A fitted model's guesses for materials that may not exist

When HfTe2/ZrS2 monolayer is calculated with ML-r2SCAN+rVV10, the unrelaxed work of separation is 0.23 J/m². When monolayer GaS on ZrSiTe is calculated with ML-r2SCAN+rVV10, the unrelaxed work of separation is 0.24 J/m². We ran ML-r2SCAN+rVV10 on Bi (01-12)/GaS monolayer and found that its unrelaxed work of separation is 0.27 J/m². We ran ML-r2SCAN+rVV10 on Bi (0001)/SnS monolayer and found that its unrelaxed work of separation is 0.38 J/m². When Hf (10-10)/Bi2Te3 monolayer is calculated with ML-r2SCAN+rVV10, the unrelaxed work of separation is 3.95 J/m². We ran ML-r2SCAN+rVV10 on monolayer arsenene on Mg(0001) and found that its unrelaxed work of separation is 0.47 J/m². We ran ML-r2SCAN+rVV10 on graphite/MoSi2N4 monolayer and found that its unrelaxed work of separation is 0.35 J/m². When ZrSiS/BiOCl monolayer is calculated with ML-r2SCAN+rVV10, the unrelaxed work of separation is 0.23 J/m². When Cd (0001)/α-In2Se3 monolayer (octahedral In down) is calculated with ML-r2SCAN+rVV10, the unrelaxed work of separation is 0.55 J/m². When NiTe2/α-In2Se3 monolayer (tetrahedral In down) is calculated with ML-r2SCAN+rVV10, the unrelaxed work of separation is 0.27 J/m². When Pb (110)/ZrNCl monolayer is calculated with ML-r2SCAN+rVV10, the unrelaxed work of separation is 0.31 J/m². When 1T-TaSe2/HfSe2 monolayer is calculated with ML-r2SCAN+rVV10, the unrelaxed work of separation is 0.26 J/m².